Output of a DFT surrogate for known or invented materials (not simulated directly)

Formula & Space group & Theory & RI \\
\hline
SnP4O12 & C2/c, No. 15 & ML-r2SCAN & 1.596 \\
Cu2MnHfTe4 & I-42m & ML-r2SCAN, of the electrons alone, at long wavelengths & 3.07 \\
Rb3VCoBr7 & P1 & ML-HSE06 & 1.76 \\
LiGd3Mo3SiO16 & P-4 & ML-HSE06, on the structure from r2SCAN, of the electrons alone, at long wavelengths & 1.96 \\